# Values estimated by a neural network for materials that may not exist (not simulated directly)

ML-r2SCAN+rVV10 run on PtSe2O5 in C2/c, at 300 K finished: frequency at which the normalised accumulated lattice thermal conductivity reaches 90% = 157 1/cm
ML-r2SCAN meta-GGA run on hexagonal Sm3WO6Cl3 in #176 finished: energy separation between the two highest valence bands = 0.00 eV